ML-r2SCAN+rVV10 predicts that Cmcm Sr3Sn2O7(100) on Fm-3m ZrB12(100) (remark: this method failed a lab check) has a separation work of 2.07 J m⁻².